Estimates, from a fitted model

For each compound: ML-estimated band gap [electronvolts]; ML-estimated Debye temperature [K]; ML-estimated bulk modulus [gigapascals]; ML-estimated enthalpy of formation [eV/atom]
LiGa₂AgS₄: 3.1, 300, 59, -0.94
FeSnTe₃ (C2/m): 0.33, 160, 28, -0.20
In₀.₉₇Al₀.₀₃Sb: 0.26, 210, 47, -0.15
Sn₀.₉₉Cd₀.₀₁O₂: 3.8, 550, 210, -1.99
TeGe₄O₃ (R3m): 1.2, 240, 36, -0.95
Al₃AsO₃: 2.8, 550, 110, -2.54
S₂Mo₃O₁₂: 2.9, 290, 28, -1.65
Si₃Ir₂Se₃: 1.1, 340, 140, -0.64
PrTaO₄: 4.4, 400, 160, -3.52
RbYTcO4: 1.5, 400, 100, -2.58
As₁.₇V₀.₃O₃: 2.3, 290, 29, -1.54
SrZr(SiS₃)₃: 3.0, 290, 36, -1.25
Mn₀.₇₅Cr₀.₂₅O₂: 0.8, 500, 110, -1.88
TlInFeGeS5: 1.8, 220, 37, -0.58
Cs₃CdI₅: 4.0, 94, 10, -1.49
K₃Ga₃Si₇Se₂₀: 2.8, 200, 25, -0.81
CoGa₂Se₄: 1.9, 240, 44, -0.65
Li0.3Cs2.7In2Cl9: 4.8, 150, 15, -1.85
Tb₂Zr₂O₇: 4.7, 520, 170, -3.84
KTlS₂: 2.3, 180, 24, -0.77
RbZn2BI0.4Br1.6O3 (R32): 5.6, 200, 27, -1.95
Mg2.88Fe0.12P2O8: 5.0, 610, 90, -2.95
Fe₄Re₂O₁₃: 1.5, 490, 200, -1.66
Y₀.₇La₀.₃BiSSeO: 0.53, 220, 65, -1.82